{"formula": "Ra3Y3AlCoN7", "sg": "P2/c, #13", "xc": "ML-r²SCAN", "conduction-band effective mass [mₑ]": 2.6}
{"formula": "Cs2AsCl5", "sg": "I4mm, #107", "xc": "ML-r2SCAN+rVV10", "conduction-band effective mass [mₑ]": 1.2}
{"formula": "NdSb5O12", "sg": "R-3m", "xc": "ML-r²SCAN", "conduction-band effective mass [mₑ]": 1.4}
{"formula": "CsSrSiO3(OH)", "sg": "P21, #4", "xc": "ML-r²SCAN", "conduction-band effective mass [mₑ]": 0.5}
{"formula": "tricalcium magnesium disilicate", "sg": "C2/c, #15", "xc": "ML-r²SCAN", "conduction-band effective mass [mₑ]": 0.5}
{"formula": "CdAl2SiN4", "sg": "Cmc21", "xc": "ML-r²SCAN", "conduction-band effective mass [mₑ]": 0.3}
{"formula": "Mg2Ge3WO10", "sg": "P21, #4", "case": "carriers: electrons", "xc": "ML-HSE06 with spin-orbit coupling where it matters, over all directions", "conduction-band effective mass [mₑ]": 0.8}
{"formula": "CaFeTaO5", "sg": "C2/c", "xc": "ML-r2SCAN+U", "conduction-band effective mass [mₑ]": 7}
{"formula": "Sr3P2S8", "sg": "R-3c", "xc": "ML-r2SCAN+rVV10", "conduction-band effective mass [mₑ]": 1.3}
{"formula": "CaNi3AlO8", "sg": "C2/m, #12", "xc": "ML-r2SCAN+U", "conduction-band effective mass [mₑ]": 2.8}
{"formula": "SrMgTaN3", "sg": "Cmcm, #63", "xc": "ML-r²SCAN", "conduction-band effective mass [mₑ]": 0.5}
{"formula": "Rb2TaBr6", "sg": "Fm-3m", "xc": "ML-r2SCAN+rVV10", "conduction-band effective mass [mₑ]": 1.9}
{"formula": "K3Mg5V2Cu14P9O47", "sg": "P21/m, #11", "xc": "ML-r²SCAN", "conduction-band effective mass [mₑ]": 15}
{"formula": "NbSCl3", "sg": "Pca21, #29", "xc": "ML-r2SCAN+rVV10", "conduction-band effective mass [mₑ]": 6}
{"formula": "Ca5Ho8Mn4O21", "sg": "I4/m, #87", "xc": "ML-r2SCAN+U", "conduction-band effective mass [mₑ]": 1.1}
{"formula": "AgVF4", "sg": "P21/c, #14", "xc": "ML-r2SCAN+U", "conduction-band effective mass [mₑ]": 18}
{"formula": "Tl2TcO2F4", "sg": "C2/m", "xc": "ML-r²SCAN", "conduction-band effective mass [mₑ]": 12}
{"formula": "praseodymium pyrosilicate", "sg": "P21, #4", "xc": "ML-r²SCAN", "conduction-band effective mass [mₑ]": 1.1}
{"formula": "Ag2Cr2SnS6", "sg": "P21/m", "xc": "ML-r²SCAN", "conduction-band effective mass [mₑ]": 1.3}
{"formula": "NaAgCd2Br6", "sg": "R3, #146", "xc": "ML-r2SCAN+rVV10", "conduction-band effective mass [mₑ]": 0.3}
{"formula": "Sr2RhSe3F", "sg": "P21/c, #14", "xc": "ML-r²SCAN", "conduction-band effective mass [mₑ]": 0.7}
{"formula": "K4V3PdPb6Cl24", "sg": "Im-3m, #229", "xc": "ML-r2SCAN+U+rVV10", "conduction-band effective mass [mₑ]": 4}
{"formula": "CsPb10ScHfO24", "sg": "Cm, #8", "xc": "ML-r2SCAN+rVV10", "conduction-band effective mass [mₑ]": 0.3}
{"formula": "K3Rb3Li7SmS8", "sg": "P-1, #2", "xc": "ML-r2SCAN+rVV10", "conduction-band effective mass [mₑ]": 0.9}